formula  space group  system  method  median free path (heat carriers) [nm]
PbCo6F14  R-3  at T = 300 K  ML-r²SCAN+U  11.5
NaNiRhF6  P-31c  at T = 300 K  ML-r²SCAN  17.3
BaPr2MnS5  I4/mcm  at T = 300 K  ML-r²SCAN  16.2
Sr3NdMnCrO8  Amm2  at T = 300 K  ML-r²SCAN+U  59
Cs2KAgMo6O20  P-1  at T = 300 K  ML-r²SCAN+U  2.70
Ba4Hg(CN2)4F2  P2_1/c  at T = 300 K  ML-r²SCAN  14.4
CdBeO2  Pna2_1  at T = 300 K  ML-r²SCAN  83
Ca8Fe2Ru2O13  C2/m  at T = 300 K  ML-r²SCAN+U  30.4